# Approximate values from a learned model

compound & symmetry & theory & surface formation energy [J m⁻²] \\
\hline
tetragonal Tm₄ZrN₅(001) surface & #87 & ML-r2SCAN & 1.36 \\